Surrogate-model predictions

| formula | method | work of separation [J/m²] |
|---|---|---|
| tetragonal Ni3P(100)/δ-NbN(100) interface | estimated r2SCAN+rVV10 | 3.05 |